Rough figures, taken from calculations and perturbed at random.

The pairing energy for (P_N-Sn_Ga) (q = +1) from P_N (q = 0) + Sn_Ga (q = +1) (> 0 is attractive) for the (P_N–Sn_Ga) defect complex in wurtzite gallium mononitride, according to approximate HSE06 hybrid DFT, is about -0.26 eV.
Next is Bi substituting for Ge or Si at the interface between Si0.5Ge0.5 and the Ge(001) substrate (1.55 x 10^14 cm^-2) (remark: the alloy is an ordered stand-in), where approximate r2SCAN meta-GGA puts the ΔE_seg (bulk Ge → interface) at about -0.1 eV.
Our approximate r²SCAN+rVV10 estimate of the unrelaxed separation energy per unit area for monolayer phosphorene on Sc(0001) (remark: the sheet didn't stay whole) is about 4.17 J/m².
The value we adopt for the approximate r2SCAN meta-GGA unrelaxed interfacial separation energy per unit area of an OsY gate electrode on amorphous Al2O3 (remark: a learned potential made the glass) is about 2.7 J/m².
For the (B_Al–C_N) defect complex in wurtzite aluminium nitride (P63mc), the approximate r2SCAN meta-GGA metastable (2+/+) thermodynamic transition level above the valence band edge is 0.67 eV.
What does approximate r²SCAN+rVV10 give for the work per unit area to separate the interface into two free surfaces of monoclinic MoO2 (10-1) on an AlGaAs2 (100) [zincblende (110)] substrate (remark: this method failed a lab check: work of separation)? about 1.08 J/m².
Approximate HSE06 hybrid DFT pairing energy for neutral defects (> 0 is attractive) for N on C's site next to S on C's site in 4H-SiC (P63mc): 0.31 eV.
In approximate r2SCAN meta-GGA, the E_seg (relative to bulk GaN) associated with interstitial Cl at the In0.25Ga0.75N/GaN(0001) interface (2.85 x 10^14 cm^-2) is -1.24 eV.
Result for the Si0.75Ge0.25/Si(110) heterojunction with In on an interfacial Ge or Si site (1.19 x 10^14 cm^-2) (remark: the alloy is an ordered stand-in), approximate r2SCAN meta-GGA level, partition energy ΔE_part (Si0.75Ge0.25 − Si): about -0.1 eV.
For the (Mg_Hf–Y_Hf) defect complex in monoclinic HfZrO4 (hafnium zirconate) (Pc, atomically ordered alloy) (remark: Mg_Hf–Y_Hf(-3) can rearrange into a lower defect; Mg_Hf–Y_Hf can rearrange into a lower defect), the (-/3-) thermodynamic transition level above the valence band edge at the approximate r2SCAN meta-GGA level of theory is about 0.52 eV.
If approximate PBE0 is used for the (Ga_Sn–Sb_Sn) defect complex in rutile tin(IV) oxide (P42/mnm), the resulting pairing energy for (Ga_Sn-Sb_Sn) (q = +1) from Ga_Sn (q = 0) + Sb_Sn (q = +1) (> 0 is attractive) is 0.26 eV.
Approximate HSE06 hybrid DFT E_mig for 3D diffusion for Ca migration by the vacancy mechanism in Y2O3 (Ia-3, bixbyite, on Y's site, paired with a vacancy of Y, charge -4) (remark: The guest and the vacancy have formal charges of one sign, so they may repel, and be kept together only by the definition): 2.38 eV.
